{"compound": "ScCa4Zn", "space_group": "P4/mmm", "method": "ML-r²SCAN", "single-crystal elastic constant C66 [GPa]": 16.3}
{"compound": "Nb4WRh3", "space_group": "P4/mmm", "method": "ML-r²SCAN", "single-crystal elastic constant C66 [GPa]": 48.8}
{"compound": "Ca2Zn4SiSb3", "space_group": "P-4m2", "method": "ML-r²SCAN", "single-crystal elastic constant C66 [GPa]": 19.4}
{"compound": "MgH2P2O7", "space_group": "C2/c", "method": "ML-r2SCAN+U", "single-crystal elastic constant C66 [GPa]": 43.1}